Values estimated by a neural network for materials that may not exist.

Crystal, Space group, Case, Method, Remark, Result
K4SnO4, P-1, "barium at the potassium position (BaK), in the growth environment that most promotes this defect", ML-r2SCAN with HSE06 band edges, further charges may be stable, formation energy with Fermi level in mid gap -0.7 eV
BaSrHoMoO6, C2/m, "Mo vacancy, in the growth that favours it most", ML-r2SCAN with HSE06 band edges, further charges may be stable, formation energy with Fermi level in mid gap 3.0 eV
Nb9VO25, I-4, "interstitial V, in the growth that favours it most", ML-r2SCAN with HSE06 band edges, further charges may be stable, formation energy with Fermi level in mid gap -1.8 eV
BeGeAsP, Cc, iridium at the germanium position (IrGe), "an ML model of the study of a defect (r2SCAN, against HSE06's band edges)", further charges may be stable, "defect's formation energy in mid-gap, under the growth that favours it 2.5 eV"
CuBe2GaS4, I-42m, Au on Ga's site, "an ML model of the study of a defect (r2SCAN, against HSE06's band edges, with one trapped carrier's self-interaction removed)", further charges may be stable, "defect's formation energy in mid-gap, under the growth that favours it 0.6 eV"
Ca2Sn, Pnma, "C on Sn's site, in the growth that favours it most", ML-r2SCAN with HSE06 band edges, further charges may be stable, formation energy with Fermi level in mid gap 2.0 eV
LaHS, P-6m2, S vacancy, "an ML model of the study of a defect (r2SCAN+rVV10, against HSE06's band edges)", further charges may be stable, "defect's formation energy in mid-gap, under the growth that favours it -0.3 eV"
Bi2S6O21, P-1, "carbon at the bismuth position (CBi), in the growth environment that most promotes this defect", ML-r2SCAN+rVV10 with HSE06 band edges, further charges may be stable, formation energy with Fermi level in mid gap 2.3 eV
C2H4NaO6P, P2/c, "oxygen interstitial (O_i), in the growth environment that most promotes this defect", ML-r2SCAN with HSE06 band edges, further charges may be stable, formation energy with Fermi level in mid gap 2.2 eV
m-LaVO4, -, "zinc at the vanadium position (Zn_V), in the growth environment that most promotes this defect", ML-r2SCAN with HSE06 band edges, further charges may be stable, formation energy with Fermi level in mid gap 3.1 eV
Ag3SbSe2S2, C2, "phosphorus at the sulfur position (PS), in the growth environment that most promotes this defect", ML-r2SCAN+rVV10 with HSE06 band edges, further charges may be stable, formation energy with Fermi level in mid gap 1.8 eV
K2Cd2Te2S, C2/m, "As on S's site, in the growth that favours it most", ML-r2SCAN+rVV10 with HSE06 band edges, further charges may be stable, formation energy with Fermi level in mid gap 0.8 eV